Ni6Mn5Ho8 (P4/mbm, tetragonal) by ML-r2SCAN (remark: 4f moments left out) => magnetization M 0.00 μ_B/atom